Machine-learning estimates, not calculations

Na(111) [Im-3m] on an YPt3(111) [Pm-3m] substrate by ML-estimated r2SCAN+rVV10 => work of separation W_sep 1.65 J/m²
Co(10-10) [P63/mmc] on a ZrRh3(111) [Pm-3m] substrate by ML-estimated r2SCAN+rVV10 => work of separation W_sep 4.19 J/m²
Cmmm CdUO4(010) on P42/mnm RuIn3(001) by ML-estimated r2SCAN+rVV10 => work of separation W_sep 0.92 J/m²
Rh(111) [Fm-3m] on an IrGe(011) [Pnma] substrate by ML-estimated r2SCAN+rVV10 => work of separation W_sep 3.53 J/m²
PtTe(0001) [R-3m] on a CoSi(111) [P213] substrate by ML-estimated r2SCAN+rVV10 => work of separation W_sep 1.79 J/m²
Ti3O(0001) [P-31c] on a BaF2(111) [Fm-3m] substrate by ML-estimated r2SCAN+rVV10 (remark: this method failed a lab check: work of separation) => work of separation W_sep 1.12 J/m²
RuAl(110) bonded to Bi2O3(−101) by ML-estimated r2SCAN+rVV10 (remark: this method failed a lab check: a work of adhesion's change between two substrates) => work of separation W_sep 1.51 J/m²
Mo5Si3(100) [I4/mcm] on an AcOCl(001) [P4/nmm] substrate by ML-estimated r2SCAN+rVV10 (remark: this method failed a lab check: work of separation) => work of separation W_sep 0.76 J/m²
Re(10-10) [P63/mmc] on a Ni3Se2(01-12) [R32] substrate by ML-estimated r2SCAN+rVV10 => work of separation W_sep 2.85 J/m²
HfB2(0001) [P6/mmm] on a Ba3Nb2O8(01-12) [R-3m] substrate by ML-estimated r2SCAN+rVV10 (remark: this method failed a lab check: work of separation) => work of separation W_sep 1.5 J/m²
Nb3Se4(10-10) [P63/m] on a LiPd(10-10) [P-6m2] substrate by ML-estimated r2SCAN+rVV10 => work of separation W_sep 1.69 J/m²
Cu3Au(111) bonded to Ca-ended CaSnO3(010) by ML-estimated r2SCAN+rVV10 (remark: this method failed a lab check: a work of adhesion's change between two substrates) => work of separation W_sep 0.96 J/m²
P-3m1 Nd2O2S(0001) on Pmn21 Ag3AsS4(010) by ML-estimated r2SCAN+rVV10 => work of separation W_sep 0.63 J/m²
FeNi3(110) [Pm-3m] on an AlF3(10-14) [R-3c] substrate by ML-estimated r2SCAN+rVV10 (remark: this method failed a lab check: work of separation) => work of separation W_sep 0.85 J/m²
Pt3Si(110) [C2/m] on a BaCO3(001) [Pnma] substrate by ML-estimated r2SCAN+rVV10 (remark: this method failed a lab check: work of separation) => work of separation W_sep 0.47 J/m²
TiAl(101) bonded to ZnF2(100) by ML-estimated r2SCAN+rVV10 (remark: this method has passed no lab check, and failed one on pairs that react) => work of separation W_sep 2.08 J/m²
Fm-3m Ir(110) on Im-3m W(111) by ML-estimated r2SCAN+rVV10 => work of separation W_sep 6.93 J/m²
AuSn(10-11) [P63/mmc] on a RuAl(110) [Pm-3m] substrate by ML-estimated r2SCAN+rVV10 => work of separation W_sep 2.82 J/m²
Sc2C(0001) [P-3m1] on a TiAl(101) [P4/mmm] substrate by ML-estimated r2SCAN+rVV10 => work of separation W_sep 3.05 J/m²
Fe3Al2Si4(021) [Cmcm] on a ZnGeAs2(110) [I-42d] substrate by ML-estimated r2SCAN+rVV10 (remark: this method failed a lab check: work of separation) => work of separation W_sep 1.73 J/m²
P63/mmc Re(10-10) on Fm-3m NdSb(100) by ML-estimated r2SCAN+rVV10 => work of separation W_sep 2.62 J/m²
Nb3B2(110) [P4/mbm] on a ZrGe(110) [Pnma] substrate by ML-estimated r2SCAN+rVV10 => work of separation W_sep 3.31 J/m²
AgAlS2(101) [I-42d] on a LaInO3(001) [Pnma] substrate by ML-estimated r2SCAN+rVV10 => work of separation W_sep 1.72 J/m²
ZnTe(110) [F-43m] on a MgGeAs2(001) [I-42d] substrate by ML-estimated r2SCAN+rVV10 => work of separation W_sep 0.71 J/m²